Approximate values from a learned model for known or invented materials (not simulated directly)

When amorphous indium tin phosphorus oxide (Sn/(In+Sn+P) = 0.38, P/(In+Sn+P) = 0.07) is calculated with ML-r2SCAN+rVV10 (remark: a learned potential made the glass), the density is 6.46 g/cm³.
We ran ML-r2SCAN+rVV10 on amorphous Nb73Ti13Si8W6 oxide (remark: a learned potential made the glass) and found that its density is 4.06 g/cm³.
When Co-Fe-B amorphous alloy (25 at.% Fe and 14 at.% B, balance Co) is calculated with ML-DFT (r2SCAN) (remark: a learned potential made the glass), the density is 8.20 g/cm³.
When a-SiYON (26.1 at.% Si, 12.3 at.% Y, 43.8 at.% O and 17.9 at.% N) is calculated with ML-r2SCAN+rVV10 (remark: a learned potential made the glass), the density is 3.57 g/cm³.
When amorphous Al79Fe16Si5 oxide is calculated with ML-r2SCAN+rVV10 (remark: a learned potential made the glass), the density is 3.43 g/cm³.
When amorphous indium gallium barium boron oxide (Ga/(In+Ga+Ba+B) = 0.24, Ba/(In+Ga+Ba+B) = 0.15, B/(In+Ga+Ba+B) = 0.07) is calculated with ML-r2SCAN+rVV10 (remark: a learned potential made the glass), the density is 5.99 g/cm³.
We ran ML-r2SCAN+rVV10 on a-AlSiON (24.5 at.% Al, 16.3 at.% Si, 38.4 at.% O and 20.7 at.% N) (remark: a learned potential made the glass) and found that its density is 2.97 g/cm³.
We ran ML-r2SCAN+rVV10 on amorphous tantalum zinc zirconium oxide (Zn/(Ta+Zn+Zr) = 0.43, Zr/(Ta+Zn+Zr) = 0.12) (remark: a learned potential made the glass) and found that its density is 6.99 g/cm³.
We ran ML-r2SCAN+rVV10 on a-LaHfON (28.8 at.% La, 12.4 at.% Hf, 40.6 at.% O and 18.2 at.% N) (remark: a learned potential made the glass) and found that its density is 7.11 g/cm³.
We ran ML-r2SCAN+rVV10 on a-Ge-S-As-Se (30 at.% S, 17 at.% As and 13 at.% Se, balance Ge) (remark: a learned potential made the glass) and found that its density is 4.07 g/cm³.
When amorphous boron zinc oxide (Zn/(B+Zn) = 0.47) is calculated with ML-r2SCAN+rVV10 (remark: a learned potential made the glass), the density is 3.73 g/cm³.
When amorphous hafnium zirconium aluminum oxide (Zr/(Hf+Zr+Al) = 0.16, Al/(Hf+Zr+Al) = 0.15) is calculated with ML-r2SCAN+rVV10 (remark: a learned potential made the glass), the density is 8.15 g/cm³.
When amorphous silicon phosphorus magnesium oxide (P/(Si+P+Mg) = 0.14, Mg/(Si+P+Mg) = 0.13) is calculated with ML-r2SCAN+rVV10 (remark: a learned potential made the glass), the density is 2.33 g/cm³.
When amorphous In43Ba34Al16Zn7 oxide is calculated with ML-r2SCAN+rVV10 (remark: a learned potential made the glass), the density is 5.68 g/cm³.
When amorphous boron sodium oxide (B₀.₈₁Na₀.₁₉O₁.₃₁) is calculated with ML-r2SCAN+rVV10 (remark: a learned potential made the glass), the density is 2.11 g/cm³.
When amorphous Si47Ti33Ge12Co8 oxide is calculated with ML-r2SCAN+rVV10 (remark: a learned potential made the glass), the density is 2.97 g/cm³.
When a-S-Ge-Se (19 at.% Ge and 15 at.% Se, balance S) is calculated with ML-r2SCAN+rVV10 (remark: a learned potential made the glass), the density is 2.73 g/cm³.
When amorphous Al51Ba39B10 oxide is calculated with ML-r2SCAN+rVV10 (remark: a learned potential made the glass), the density is 4.09 g/cm³.
We ran ML-r2SCAN+rVV10 on amorphous Si73Al27 oxynitride with 66% N (remark: a learned potential made the glass) and found that its density is 2.95 g/cm³.
We ran ML-r2SCAN+rVV10 on a-ZrYON (25.2 at.% Zr, 16.8 at.% Y, 23.2 at.% O and 34.8 at.% N) (remark: a learned potential made the glass) and found that its density is 5.32 g/cm³.
We ran ML-r2SCAN+rVV10 on a-Se-Te-Sb (25 at.% Te and 6 at.% Sb, balance Se) (remark: a learned potential made the glass) and found that its density is 4.85 g/cm³.
When a-IGTO (Sn:Ga:In = 51:29:20) is calculated with ML-r2SCAN+rVV10 (remark: a learned potential made the glass), the density is 6.37 g/cm³.
When amorphous zirconium yttrium hafnium oxide (Y/(Zr+Y+Hf) = 0.28, Hf/(Zr+Y+Hf) = 0.2) is calculated with ML-r2SCAN+rVV10 (remark: a learned potential made the glass), the density is 6.24 g/cm³.
We ran ML-r2SCAN+rVV10 on amorphous indium magnesium tin oxide (Mg/(In+Mg+Sn) = 0.3, Sn/(In+Mg+Sn) = 0.29) (remark: a learned potential made the glass) and found that its density is 5.97 g/cm³.